Estimates, from a fitted model

# ML-estimated Debye temperature Θ_D [K]; ML-estimated bulk modulus [GPa]; ML-estimated enthalpy of formation [eV per atom]
TeBi₂Pd, 155 60 -0.29
Tb₅GaSn₂, 236 63 -0.74
Ba₂Cu₀.₉₂Zn₀.₀₈TeO₆, 340 101 -2.1
Rb₂Mg₅Ge₃H₄C, 335 35.8 -0.29
YbIn₂Pd₅, 226 132 -0.69
K2Mn3Cl8, 202 19.7 -1.8
Sr2VTe0.71W0.29O6, 341 75 -2.7
Bi₂.₉₈Sb₀.₀₂Te₄, 158 34.8 -0.17
C6Br5.99F0.01, 167 11.8 0.10
C₂CuNd, 423 122 -0.24
Ca₂Ru₇, 304 174 0.04
LaFe₂, 223 76 0.00
F, 157 4.01 -0.22
NdNiGe₂, 338 103 -0.77
LuBe0.578Pd0.102Ge3.13, 302 90 -0.44
HoSn₉Pt₆, 209 124 -0.62
SrNiGe₃, 321 77 -0.48
RuMn₂Ge, 344 141 -0.25
ZnTiPd₂P₂, 320 141 -0.75
BaB3Rh, 428 114 -0.43
CrPS₃, 289 33.8 -0.59
ScV₂Sn, 328 108 -0.35
Ti₂O₇, 477 54 -2.2
Co₅Pd₂, 393 186 -0.03
SmAs₂Pd₂, 257 104 -0.9
InAgGeSe₄, 187 33.8 -0.43
TaRuO₄, 477 254 -2.2
Y₃Cu, 213 46.4 -0.16
Fe₂SiC (space group P6₃/mmc), 575 189 -0.19
KCrP, 277 33.4 -0.50